# Approximate values from a learned model for materials that may not exist (not calculations)

Within ML-r2SCAN, Ca6BeO3F8 in No. 164 is found to have an electronic dielectric permittivity ε_el (r2SCAN meta-GGA) of 2.45.
Within ML-r2SCAN+rVV10, monolayer Bi2Se3 on Mg(0001) is found to have an unrelaxed interfacial cleavage energy of 2.07 J/m2.
the HfO2/ScY interface, with 2 interfacial O atoms per nm² was studied in ML-r2SCAN (remark: a learned potential made the glass; this method failed a lab check), where its effective work function of the metal on the dielectric equals 3.34 eV.
GeB2S3 in No. 204 was studied in ML-HSE06, where its formation energy per atom equals -0.32 eV atom⁻¹.
the LaScSe3(021) surface in No. 63 (from the bulk band edges) was studied in ML-r2SCAN+rVV10, where its ionization potential equals 5.74 eV.
Within ML-r2SCAN+rVV10 with HSE06 band edges, BeO(10-10) (P63mc) covered by Pd3Te2(021) (Cmcm) (remark: this method failed a lab check) is found to have a Φ_Bn of 5.57 eV.
K4CaCr3F12 in R-3 was studied in ML-r2SCAN+rVV10, where its formation energy per atom equals -3.13 eV atom⁻¹.
Within ML-evGW0, MgAlON in Pca21 is found to have an estimated energy band gap of 5.71 eV.
schreibersite (Fe3P) was studied in ML-r2SCAN, where its α_V/3 at room temperature equals 12.6 10⁻⁶/K.
Within ML-r2SCAN, Mg7Ga9O13 in Cm (at 300 K) is found to have a monoisotopic lattice thermal conductivity of 8.2 W m-1 K-1.
Within ML-r2SCAN+rVV10, a neutral cadmium vacancy defect (VCd) in ordered Cd1.5Zn3.5Cl8 in No. 11 (Cd-rich) is found to have a formation enthalpy of 0.07 eV.
Within ML-r2SCAN+rVV10, amorphous Al50Se33Fe17 oxynitride with 36% N (remark: a learned potential made the glass) is found to have an elastic modulus (E) of 116 GPa.
Within ML-r2SCAN with HSE06 band edges, PdH on InP(110) (remark: this method failed a lab check) is found to have a Φ_Bn of 0.36 eV.
a PbGeO3/CaTiO3 heterostructure grown on NdGaO3(001) was studied in an ML model of a dielectric-dependent hybrid with spin–orbit coupling (remark: this method failed a lab check), where its valence band step from the second layer to the first layer equals 0.79 eV.
Within ML-HSE06, the NaAlO2(110) surface in No. 230 (from the bulk band edges) is found to have an ionization potential of 6.42 eV.
Within ML-r2SCAN, W with Pd in solid solution (500 K) is found to have a ΔG_seg (bulk → GB) of -1.52 eV.